Estimated by a model fitted to DFT

{"compound": "Sr-terminated SrZrO3(010) (orthorhombic perovskite type) covered by Rh(111)", "method": "surrogate r²SCAN+rVV10", "remark": "this method failed a lab check: a work of adhesion's change between two substrates", "work of separation W_sep [J m⁻²]": 1.2}
{"compound": "Ta2O5(111) (B-type pentoxide type) covered by Pb(111)", "method": "surrogate r²SCAN+rVV10", "remark": "this method failed a lab check: a work of adhesion's change between two substrates", "work of separation W_sep [J m⁻²]": 0.4}
{"compound": "RuO2(100) on Sc2Se3(001)", "method": "surrogate r²SCAN+rVV10", "remark": "this method failed a lab check: work of separation", "work of separation W_sep [J m⁻²]": 0.9}
{"compound": "Cd(10-11) on HfW2(100)", "method": "surrogate r²SCAN+rVV10", "work of separation W_sep [J m⁻²]": 3.1}
{"compound": "Rb2PtS2(013) on Na2HgO2(001)", "method": "surrogate r²SCAN+rVV10", "work of separation W_sep [J m⁻²]": 0.4}
{"compound": "TiRe(110) on Ta6S(10-1)", "method": "surrogate r²SCAN+rVV10", "work of separation W_sep [J m⁻²]": 4.6}